Machine-learning estimates, not calculations

[ML-estimated r2SCAN+rVV10] YSe(100) [Fm-3m] grown on NbIr(101) [P4/mmm]: ideal work of separation (W_sep) = 2.04 J/m2
[ML-estimated r2SCAN+rVV10] Mo5Si3(100) [I4/mcm] grown on Ba2HfS4(001) [I4/mmm] (remark: this method failed a lab check: work of separation): ideal work of separation (W_sep) = 1.49 J/m2
[ML-estimated r2SCAN+rVV10] RbDyO2(10-14) [R-3m] grown on ZnCN2(110) [I-42d]: ideal work of separation (W_sep) = 0.79 J/m2
[ML-estimated r2SCAN+rVV10] Fm-3m PtIn2(110) on Cmcm VB(010): ideal work of separation (W_sep) = 3.14 J/m2
[ML-estimated r2SCAN+rVV10] DyH2(111) [Fm-3m] grown on HfO2(111) [Fm-3m] (remark: this method failed a lab check: work of separation): ideal work of separation (W_sep) = 2.09 J/m2
[ML-estimated r2SCAN+rVV10] Zr3AlN(001) [Cmcm] grown on ZrSi(001) [Cmcm]: ideal work of separation (W_sep) = 2.82 J/m2
[ML-estimated r2SCAN+rVV10] ZrSi2(021) [Cmcm] grown on Zr2Se(100) [Pnnm]: ideal work of separation (W_sep) = 2.15 J/m2
[ML-estimated r2SCAN+rVV10] Co2Si(100) [Pnma] grown on CsCuO(100) [Cmcm] (remark: this method failed a lab check: work of separation): ideal work of separation (W_sep) = 1.2 J/m2
[ML-estimated r2SCAN+rVV10] TiTc(110) [Pm-3m] grown on LuN(100) [Fm-3m] (remark: this method failed a lab check: work of separation): ideal work of separation (W_sep) = 2.03 J/m2
[ML-estimated r2SCAN+rVV10] MgPd(100) [Pm-3m] grown on Zr3AlN(010) [Cmcm]: ideal work of separation (W_sep) = 4.18 J/m2
[ML-estimated r2SCAN+rVV10] I-42d AgGaSe2(101) on Fm-3m SrS(100): ideal work of separation (W_sep) = 0.46 J/m2
[ML-estimated r2SCAN+rVV10] MgPd(110) [Pm-3m] grown on HgCdTe2(001) [P-4m2] [zincblende (100)] (remark: this method failed a lab check: work of separation): ideal work of separation (W_sep) = 1.21 J/m2
[ML-estimated r2SCAN+rVV10] CuS2(100) [Pa-3] grown on TiRe(100) [Pm-3m]: ideal work of separation (W_sep) = 4.08 J/m2
[ML-estimated r2SCAN+rVV10] Nb5B6(010) [Cmmm] grown on TaNi2(110) [I4/mmm]: ideal work of separation (W_sep) = 4.61 J/m2
[ML-estimated r2SCAN+rVV10] CuAu3(110) [Pm-3m] grown on Si(100) [Fd-3m] (remark: this method failed a lab check: work of separation): ideal work of separation (W_sep) = 2.87 J/m2
[ML-estimated r2SCAN+rVV10] ZrRu(100) [Pm-3m] grown on BAs(110) [F-43m] (remark: this method failed a lab check: work of separation): ideal work of separation (W_sep) = 3.55 J/m2
[ML-estimated r2SCAN+rVV10] Au(111) [Fm-3m] grown on Nb3Al2C(100) [P4132]: ideal work of separation (W_sep) = 3.31 J/m2
[ML-estimated r2SCAN+rVV10] InSe(0001) [P63/mmc] grown on Pr2O3(01-11) [P-3m1]: ideal work of separation (W_sep) = 0.46 J/m2
[ML-estimated r2SCAN+rVV10] Cs2P3(111) [Fmmm] grown on AlSb(110) [F-43m]: ideal work of separation (W_sep) = 0.32 J/m2
[ML-estimated r2SCAN+rVV10] P63/mmc VP(10-10) on Pm-3m PbTiO3(100) (remark: this method failed a lab check: work of separation): ideal work of separation (W_sep) = 0.88 J/m2
[ML-estimated r2SCAN+rVV10] NdGa2(10-11) [P6/mmm] grown on ZnSb(010) [Pbca] (remark: this method failed a lab check: work of separation): ideal work of separation (W_sep) = 1.41 J/m2
[ML-estimated r2SCAN+rVV10] Ir2Si(100) [Pnma] grown on NiAs(10-10) [P63/mmc]: ideal work of separation (W_sep) = 3.14 J/m2
[ML-estimated r2SCAN+rVV10] ZrO2(110) (polar orthorhombic hafnia structure)/Ba(110) interface (remark: this method failed a lab check: a work of adhesion's change between two substrates): separation work = 1.2 J/m2
[ML-estimated r2SCAN+rVV10] P21/m Ir4Si5(001) on I4/mmm Pt2Si(101): ideal work of separation (W_sep) = 3.21 J/m2
[ML-estimated r2SCAN+rVV10] CaTiO3(001) (orthorhombic perovskite structure)/Nb(110) interface (remark: this method failed a lab check: a work of adhesion's change between two substrates): separation work = 2.06 J/m2
[ML-estimated r2SCAN+rVV10] PtTe(0001) [R-3m] grown on Nb3Se4(10-10) [P63/m]: ideal work of separation (W_sep) = 1 J/m2
[ML-estimated r2SCAN+rVV10] TiC(100) [Fm-3m] grown on NdMg2(100) [Fd-3m]: ideal work of separation (W_sep) = 2.17 J/m2
[ML-estimated r2SCAN+rVV10] GeTe(111) [Fm-3m] grown on GaSb(111)A [F-43m]: ideal work of separation (W_sep) = 0.79 J/m2
[ML-estimated r2SCAN+rVV10] Pt(111) on CeO2(110) (fluorite structure) (remark: this method failed a lab check: a work of adhesion's change between two substrates): separation work = 1.27 J/m2
[ML-estimated r2SCAN+rVV10] RuO2(101) (rutile structure)/Ta(110) interface (remark: this method has passed no lab check, and failed one on pairs that react): separation work = 5.16 J/m2
[ML-estimated r2SCAN+rVV10] P-6m2 NbN(10-11) on I-42d CaGeN2(110) (remark: this method failed a lab check: work of separation): ideal work of separation (W_sep) = 3.23 J/m2
[ML-estimated r2SCAN+rVV10] TaTe4(100) [P4/mcc] grown on Cu(111) [Fm-3m]: ideal work of separation (W_sep) = 1.19 J/m2